Estimated by a model fitted to DFT

Within ML-estimated r2SCAN+rVV10, P6/mmm AlB2(0001) on Im-3m W(110) is found to have a work of separation of 5.07 J/m².

Within ML-estimated r2SCAN+rVV10, tetragonal PbTiO3(100) on top of Rh2S3(001) is found to have a work of separation of 0.78 J/m².

Within ML-estimated r2SCAN+rVV10, the VC(110)/Os(0001) interface (remark: this method has passed no lab check, and failed one on pairs that react) is found to have a work of separation of 5.44 J/m².

ZrTe(11-20) on top of Mo(100) was studied in ML-estimated r2SCAN+rVV10, where its work of separation equals 3.13 J/m².

Within ML-estimated r2SCAN+rVV10, P-6m2 MoP(10-10) on P-3m1 HfS2(0001) (remark: this method failed a lab check: work of separation) is found to have a work of separation of 0.41 J/m².

Within ML-estimated r2SCAN+rVV10, P4/nmm PrOBr(001) on Cmce KO(111) is found to have a work of separation of 0.19 J/m².

Within ML-estimated r2SCAN+rVV10, InGaAs2(001) [zincblende (100)] on top of Cu3TaSe4(100) is found to have a work of separation of 0.91 J/m².

Within ML-estimated r2SCAN+rVV10, Ni(111) on TaN-ended Ta2N(10−11) (ε-Fe2N structure) (remark: this method has passed no lab check, and failed one on pairs that react) is found to have a work of separation of 3.39 J/m².